Learned estimates of DFT results for real and hypothetical materials (not calculations):

Ni–Ti–Si–H glass (28 at.% Ni, 24 at.% Ti, 36 at.% Si and 12 at.% H, mass density 2.283 g cm⁻³)
functional: ML-DFT (r2SCAN)
remark: a learned potential made the glass
static dielectric constant: 17

amorphous Te67Ti33 oxide
functional: ML-DFT (r2SCAN)
remark: a learned potential made the glass
static dielectric constant: 24

amorphous Fe63Si28Zr9 oxide
functional: ML-DFT (r2SCAN)
remark: a learned potential made the glass
static dielectric constant: 11

Al-Hf-Si-O-N glass (cation ratio Al:Hf:Si = 49:26:25, N/(N+O) = 0.46)
functional: ML-DFT (r2SCAN)
remark: a learned potential made the glass
static dielectric constant: 12

InHfOx glass (In:Hf = 81:19)
functional: ML-DFT (r2SCAN)
remark: a learned potential made the glass
static dielectric constant: 17

amorphous Si62B26Fe12 oxynitride with 17% N
functional: ML-DFT (r2SCAN)
remark: a learned potential made the glass
static dielectric constant: 4.9

Hf₀.₃₆Ti₀.₂₃La₀.₂₂Y₀.₁₉Ox glass
functional: ML-DFT (r2SCAN)
remark: a learned potential made the glass
static dielectric constant: 22

As–S glass (57 at.% As and 43 at.% S)
functional: ML-DFT (r2SCAN)
remark: a learned potential made the glass
static dielectric constant: 10

In₀.₄₇Ga₀.₂₇Zn₀.₁₈Sn₀.₀₈Ox glass
functional: ML-DFT (r2SCAN)
remark: a learned potential made the glass
static dielectric constant: 15

amorphous Ta94Ti6 oxide
functional: ML-DFT (r2SCAN)
remark: a learned potential made the glass
static dielectric constant: 20

Ga₀.₆₈Si₀.₁₅W₀.₁₁Ge₀.₀₆Ox glass
functional: ML-DFT (r2SCAN)
remark: a learned potential made the glass
static dielectric constant: 9

amorphous Nb72Si18Ti10 oxide
functional: ML-DFT (r2SCAN)
remark: a learned potential made the glass
static dielectric constant: 18

As–Sb–Se glass (17 at.% As, 16 at.% Sb and 67 at.% Se)
functional: ML-DFT (r2SCAN)
remark: a learned potential made the glass
static dielectric constant: 16

Sb–Se–O glass (27 at.% Sb, 64 at.% Se and 9 at.% O)
functional: ML-DFT (r2SCAN)
remark: a learned potential made the glass
static dielectric constant: 22

Al₀.₆₁Si₀.₂₄Ca₀.₁₅Ox glass
functional: ML-DFT (r2SCAN)
remark: a learned potential made the glass
static dielectric constant: 8

Hf₀.₅₂La₀.₂₉Ba₀.₁₉Ox glass
functional: ML-DFT (r2SCAN)
remark: a learned potential made the glass
static dielectric constant: 19

In–Ge–Te–S glass (13 at.% In, 31 at.% Ge, 26 at.% Te and 30 at.% S)
functional: ML-DFT (r2SCAN)
remark: a learned potential made the glass
static dielectric constant: 22

Sr₀.₃₉Hf₀.₃₆Al₀.₂₅Ox glass
functional: ML-DFT (r2SCAN)
remark: a learned potential made the glass
static dielectric constant: 13

amorphous Ta71Al29 oxide
functional: ML-DFT (r2SCAN)
remark: a learned potential made the glass
static dielectric constant: 14

Ti₀.₄₄Hf₀.₃₂Y₀.₁₂Si₀.₁₂Ox glass
functional: ML-DFT (r2SCAN)
remark: a learned potential made the glass
static dielectric constant: 20

Hf₀.₄₇Si₀.₃Al₀.₂₃Ox glass
functional: ML-DFT (r2SCAN)
remark: a learned potential made the glass
static dielectric constant: 11

Al–Sb–Te glass (44 at.% Al, 36 at.% Sb and 20 at.% Te)
functional: ML-DFT (r2SCAN)
remark: a learned potential made the glass
static dielectric constant: 17

Si-Ta-Ca-O-N glass (cation ratio Si:Ta:Ca = 77:16:7, N/(N+O) = 0.22)
functional: ML-DFT (r2SCAN)
remark: a learned potential made the glass
static dielectric constant: 7.0

Ta–N–H glass (51 at.% Ta, 43 at.% N and 6 at.% H, mass density 2.909 g cm⁻³)
functional: ML-DFT (r2SCAN)
remark: a learned potential made the glass
static dielectric constant: 16